GaAs0.875P0.125/Hg0.6875Mg0.3125S on GaAs(110) | ML-HSE06+SOC (remark: this method failed a lab check) | electron barrier from the first layer into the second: -0.91 eV
InAlAs (68.75% In)/In0.8125Al0.0625Ga0.125As heterojunction, (001) orientation, at the in-plane lattice constant of GaSb | ML-HSE06+SOC (remark: this method failed a lab check) | electron barrier from the first layer into the second: -0.31 eV
In0.8125Al0.125Ga0.0625Sb/CdMgTe (75% Cd) heterojunction, (001) orientation, at the in-plane lattice constant of In0.375Ga0.625Sb | ML-HSE06+SOC (remark: this method failed a lab check) | electron barrier from the first layer into the second: 0.41 eV
GaAsSb (18.75% Sb)/AlGaAs (25% Al) heterojunction, (001) orientation, at the in-plane lattice constant of Al0.9375Ga0.0625P | ML-HSE06+SOC (remark: this method failed a lab check) | electron barrier from the first layer into the second: 0.11 eV
SiGe (62.5% Ge)/Si0.5Ge0.4375Sn0.0625 heterojunction, (110) orientation, at the in-plane lattice constant of In0.3125Ga0.6875P | ML-HSE06+SOC (remark: this method failed a lab check) | electron barrier from the first layer into the second: -0.16 eV
In0.375Ga0.625As0.875Sb0.125/InAsP (56.25% P) heterojunction, (001) orientation, at the in-plane lattice constant of InP | ML-HSE06+SOC (remark: this method failed a lab check) | electron barrier from the first layer into the second: 0.07 eV
SiGe (53.125% Ge)/SiGe (43.75% Ge) heterojunction, (001) orientation, at the in-plane lattice constant of GaAs | ML-HSE06+SOC (remark: this method failed a lab check) | electron barrier from the first layer into the second: -0.08 eV
In0.625Al0.375As0.3125P0.6875/In0.125Al0.6875Ga0.1875As0.6875Sb0.3125 heterojunction, (001) orientation, at the in-plane lattice constant of InAs | ML-HSE06+SOC (remark: this method failed a lab check) | electron barrier from the first layer into the second: 0.27 eV